# ML estimates for materials that may not exist

orthorhombic BiAc2O2 in Cmcm
functional: ML-r2SCAN+rVV10
unscreened plasma frequency: 3.59 eV

Y4Sn2AuSb8 in I-42m
functional: ML-r²SCAN
unscreened plasma frequency: 4.02 eV

orthorhombic Zn2Cu9Ba3 in Immm
functional: ML-r²SCAN
unscreened plasma frequency: 3.75 eV

Au4In3Ga in Pmm2
functional: ML-r²SCAN
unscreened plasma frequency: 7.07 eV